Surrogate-model predictions

## NiSb(10-11)/Sb2Te3(0001)
ML-r²SCAN+rVV10 results
remark: this method failed a lab check: work of separation
work of separation: 1.04 J/m²

## P4/mmm TiAl(101) on P-62m Pt2Ge(10-10)
ML-r²SCAN+rVV10 results
work of separation: 4.04 J/m²

## rhombohedral Al2O3(01-12)/MgTe2(100)
ML-r²SCAN+rVV10 results
work of separation: 0.77 J/m²

## LaCu2(10-11)/Pd2Ge(10-10)
ML-r²SCAN+rVV10 results
work of separation: 2.59 J/m²

## BeO(10-10)/AlNbO4(20-1)
ML-r²SCAN+rVV10 results
work of separation: 0.56 J/m²

## B6O(10-11)/Bi2TeO6(110)
ML-r²SCAN+rVV10 results
work of separation: 2.95 J/m²

## Nb4O5(100)/MnPt(110)
ML-r²SCAN+rVV10 results
work of separation: 3.03 J/m²

## Cu6Sn5(001)/Nb(110)
ML-r²SCAN+rVV10 results
work of separation: 3.13 J/m²

## TiSi2(010) (Fddd)/VNi3(101)
ML-r²SCAN+rVV10 results
work of separation: 4.58 J/m²

## TaSi2(10-11)/TeO2(100)
ML-r²SCAN+rVV10 results
remark: this method failed a lab check: work of separation
work of separation: 1.53 J/m²

## CuAu3(110)/ZrTe(10-10)
ML-r²SCAN+rVV10 results
work of separation: 1.16 J/m²

## Ti5Si4(001)/V3B2(100)
ML-r²SCAN+rVV10 results
work of separation: 5.04 J/m²

## Na(110)/RuAl(100)
ML-r²SCAN+rVV10 results
work of separation: 1.76 J/m²

## Ba3SnO(110)/MoN(10-10)
ML-r²SCAN+rVV10 results
work of separation: 1.02 J/m²

## V2GaC(0001)/Ni3Ge(110)
ML-r²SCAN+rVV10 results
work of separation: 5.21 J/m²

## Ti5Si3(10-11)/Nb3B2(100)
ML-r²SCAN+rVV10 results
work of separation: 4.21 J/m²